PdHgCl6 in P-31c by ML-r2SCAN+rVV10 shifted to the HSE06 gap → real part of the refractive index at 589 nm with the electric field perpendicular to c 2.61
HoK3Si2O7 in P63/mcm by ML-r2SCAN shifted to the HSE06 gap → real part of the refractive index at 589 nm with the electric field perpendicular to c 1.62
Nb4Sr6MgO18 in P3 by ML-r2SCAN+U shifted to the HSE06 gap → real part of the refractive index at 589 nm with the electric field perpendicular to c 2.05
ZnK2Cs2P2 in R-3m by ML-r2SCAN+rVV10 shifted to the HSE06 gap → real part of the refractive index at 589 nm with the electric field perpendicular to c 2.36